Rough figures, taken from calculations and perturbed at random.

Within approximate HSE06, the pairing energy ((Ge<sub>Y</sub>-Hf<sub>Y</sub>)<sup>0</sup> formed from Ge<sub>Y</sub><sup>-</sup> + Hf<sub>Y</sub><sup>+</sup>, > 0 is attractive) for a defect pair of a Hf dopant on an Y site and a Ge dopant on an Y site (Hf<sub>Y</sub>–Ge<sub>Y</sub>) in cubic O<sub>3</sub>Y<sub>2</sub> (Ia-3, #206) comes to 0.74 eV.
In the case of a defect pair of an O vacancy defect and a Li dopant on a Be site (Vac<sub>O</sub>–Li<sub>Be</sub>) in wurtzite BeO (P6<sub>3</sub>mc, #186) (remark: Li_Be–v_O(-3) is lower with its parts further apart), the pairing energy ((Li<sub>Be</sub>-Vac<sub>O</sub>)<sup>3-</sup> formed from Li<sub>Be</sub><sup>-</sup> + Vac<sub>O</sub><sup>2-</sup>, > 0 is attractive) from approximate HSE06 is -1.22 eV.
Within the approximate PBE0 approximation, the pairing energy ((B<sub>Al</sub>-Li<sub>Al</sub>)<sup>+</sup> formed from B<sub>Al</sub><sup>+</sup> + Li<sub>Al</sub><sup>0</sup>, > 0 is attractive) for a defect pair of a Li dopant on an Al site and a B dopant on an Al site (Li<sub>Al</sub>–B<sub>Al</sub>) in AlN (remark: the host may rearrange around B_Al–Li_Al(+1)) takes the value 0.41 eV.
If approximate HSE06 is used for a defect pair of a Mg dopant on a Ga site and a Be dopant on a Ga site (Mg<sub>Ga</sub>–Be<sub>Ga</sub>) in GaN, the resulting pairing energy ((Be<sub>Ga</sub>-Mg<sub>Ga</sub>)<sup>2-</sup> formed from Be<sub>Ga</sub><sup>-</sup> + Mg<sub>Ga</sub><sup>-</sup>, > 0 is attractive) is -0.5 eV.
For the pairing energy (E<sub>F</sub> = E<sub>v</sub> + E<sub>g</sub>/2, > 0 is attractive) for a defect pair of the C self-interstitial and the C self-interstitial (C<sub>i</sub>–C<sub>i</sub>) in 4H-CSi, the approximate HSE06 value is about 5.62 eV.
If you need the pairing energy ((C<sub>N</sub>-N<sub>O</sub>)<sup>0</sup> formed from C<sub>N</sub><sup>0</sup> + N<sub>O</sub><sup>0</sup>, > 0 is attractive) for a defect pair of N on the O site and a C dopant on a N site (N<sub>O</sub>–C<sub>N</sub>) in sinoite (N<sub>2</sub>OSi<sub>2</sub>), approximate r2SCAN gives about 0.35 eV.
The entry for a defect pair of an interstitial H atom and an O vacancy defect (H<sub>i</sub>–Vac<sub>O</sub>) in rutile O<sub>2</sub>Sn records the approximate HSE06 pairing energy (p-type limit, E<sub>F</sub> = E<sub>v</sub>, > 0 is attractive) as -0.57 eV.
Applied to a defect pair of an interstitial H atom and an Al dopant on a Si site (H<sub>i</sub>–Al<sub>Si</sub>) in 3C-CSi, approximate r2SCAN gives the pairing energy ((Al<sub>Si</sub>-H<sub>i</sub>)<sup>0</sup> formed from Al<sub>Si</sub><sup>-</sup> + H<sub>i</sub><sup>+</sup>, > 0 is attractive) as about 1.38 eV.
The approximate HSE06 functional places the pairing energy ((Y<sub>Sn</sub>-Vac<sub>Sn</sub>)<sup>-</sup> formed from Y<sub>Sn</sub><sup>+</sup> + Vac<sub>Sn</sub><sup>2-</sup>, > 0 is attractive) for a defect pair of a Sn vacancy defect and an Y dopant on a Sn site (Vac<sub>Sn</sub>–Y<sub>Sn</sub>) in alpha-OSn at 0.68 eV.
